Within ML-r2SCAN, NiCu4Au [C2/m] is found to have a wavelength (dip in reflectance) of 525 nm.

Within ML-r2SCAN, AgPo [P6₃/mmc, #194] is found to have a wavelength (dip in reflectance) of 453 nm.

Within ML-r2SCAN, CuBe₃Nb₄ [P4/mmm, #123] is found to have a wavelength (dip in reflectance) of 479 nm.

InCu₄Ti₃ [P4/mmm, #123] was studied in ML-r2SCAN, where its wavelength (dip in reflectance) equals 457 nm.

Within ML-r2SCAN, GaZn₂Ir₄Zr [P4/mmm, #123] is found to have a wavelength (dip in reflectance) of 629 nm.

Within ML-r2SCAN, Zr3Au [Pm-3n] is found to have a wavelength (dip in reflectance) of 482 nm.

Within ML-r2SCAN, Ir₂Ni₂Ta₄CaSr [I4/mmm, #139] is found to have a wavelength (dip in reflectance) of 512 nm.

Within ML-r2SCAN, ScTi5NbN7 [Imm2] is found to have a wavelength (dip in reflectance) of 411 nm.

Within ML-r2SCAN, Ru₄Pd₅SnCr₉ [P3̄m1, #164] is found to have a wavelength (dip in reflectance) of 454 nm.

MoPt₄Sr₅ [P4/mmm, #123] was studied in ML-r2SCAN, where its wavelength (dip in reflectance) equals 444 nm.

Cu₁₅TiTe₁₃Se [P6₃/mcm, #193] was studied in ML-r2SCAN+rVV10, where its wavelength (dip in reflectance) equals 485 nm.

IrNiIn₂Mg₆ [I4/mmm, #139] was studied in ML-r2SCAN, where its wavelength (dip in reflectance) equals 510 nm.

antiperovskite PbSr₃N was studied in ML-r2SCAN+rVV10, where its wavelength (dip in reflectance) equals 651 nm.

Al₄AuSr₃ [Pmmn, #59] was studied in ML-r2SCAN, where its wavelength (dip in reflectance) equals 448 nm.

InAgBa₂ [P4/mmm, #123] was studied in ML-r2SCAN, where its wavelength (dip in reflectance) equals 614 nm.

Within ML-r2SCAN, Pt₃AuPd₂Hf₃ [P6̄2m, #189] is found to have a wavelength (dip in reflectance) of 580 nm.

Within ML-r2SCAN, MgCaF [Imma, #74] is found to have a wavelength (dip in reflectance) of 510 nm.

Sn3C [P63/mcm] was studied in ML-r2SCAN+rVV10, where its wavelength (dip in reflectance) equals 560 nm.

Y₄SbTeSe₂ [Imma, #74] was studied in ML-r2SCAN+rVV10, where its wavelength (dip in reflectance) equals 568 nm.

Within ML-r2SCAN, Au₂IrSc₈ [R3̄m, #166] is found to have a wavelength (dip in reflectance) of 439 nm.

Ba₂RuNiMg [I4̄m2, #119] was studied in ML-r2SCAN, where its wavelength (dip in reflectance) equals 510 nm.

Within ML-r2SCAN, Ir₁₈Co₃Sc₃Mg₁₁ [P4/mmm, #123] is found to have a wavelength (dip in reflectance) of 539 nm.

Co₂Th [Fd3̄m, #227] was studied in ML-r2SCAN, where its wavelength (dip in reflectance) equals 568 nm.

Within ML-r2SCAN, P₃ZnAl₄ [Pmmn, #59] is found to have a wavelength (dip in reflectance) of 612 nm.

Within ML-r2SCAN, Au₂Ga₂Al₅Ti₃La [P3̄m1, #164] is found to have a wavelength (dip in reflectance) of 450 nm.

La₇Zn₃Re₂Si₁₁Pd₁₂ [P4mm, #99] was studied in ML-r2SCAN, where its wavelength (dip in reflectance) equals 526 nm.

HoB₂C₂ [P4/mbm, #127] was studied in ML-r2SCAN, where its wavelength (dip in reflectance) equals 449 nm.

Within ML-r2SCAN, ScAg2GaPo4 [I222] is found to have a wavelength (dip in reflectance) of 487 nm.

Within ML-r2SCAN, Ga₃Mn₅Sc₈As₅S₄ [P3m1, #156] is found to have a wavelength (dip in reflectance) of 556 nm.

Within ML-r2SCAN, Ir2PdSe4 [Fd-3m] is found to have a wavelength (dip in reflectance) of 586 nm.

AuAg₂La₃ [Cmmm, #65] was studied in ML-r2SCAN, where its wavelength (dip in reflectance) equals 668 nm.

Within ML-r2SCAN, La₂Fe₂Ca [P2₁/m, #11] is found to have a wavelength (dip in reflectance) of 536 nm.